Co$_{4}$V$_{4}$Si$_{7}$(100) [No. 139] by ML-DFT-r2SCAN -> ΔE_H* (r2SCAN) -0.92 eV